Values estimated by a neural network for known or invented materials (not calculations)

crystal & symmetry & method & shear elastic modulus [GPa] \\
\hline
triclinic AuGd3O6 & P-1, triclinic & ML-DFT-r2SCAN & 57 \\
hexagonal Hf3Y5Se & P6_3/mcm, hexagonal & ML-DFT-r2SCAN & 38.0 \\
trigonal BaGeIrO6 & P-31c, trigonal & ML-DFT-r2SCAN & 42.5 \\
Y3Fe4Zn2 & Amm2 & ML-DFT-r2SCAN & 38.7 \\
tetragonal Al8Au4Ce & I4/mmm, tetragonal & ML-DFT-r2SCAN & 60 \\
Re3Ru2MnSi9 & P63mc & ML-DFT-r2SCAN & 140 \\
tetragonal W2NbO3 & P4/mmm, tetragonal & ML-DFT-PBEsol & 165 \\
orthorhombic GaAlSiCN10 & Cmm2, orthorhombic & ML-DFT-PBEsol & 21.7 \\